Machine-learning estimates, not calculations

Calculations on a chlorine atom at an interstitial site beside nitrogen at an oxygen site in rock-salt MgO with estimated HSE06 (remark: shallow levels aren't counted) yield a thermodynamic charge transition level (-1/-2) from the valence band of 4.93 eV.
With ML-estimated r2SCAN, we obtain for P interstitial in charge state +1 in SiC (space group P63mc) (4H) an energy barrier for diffusion (excluding formation) of 1.73 eV.
With ML-estimated HSE06, we obtain for a Ta_Hf substitution next to an extra, interstitial Cu atom in polar orthorhombic HfO2 a binding energy (attraction positive) for Ta_Hf(-1) + Cu_i(+1) → Ta_Hf–Cu_i(0) of 0.9 eV.
Calculations on phosphorus on the silicon site beside hafnium at a silicon site in beta-Si3N4 (space group P63/m) with estimated HSE06 yield a neutral binding energy of 0.95 eV.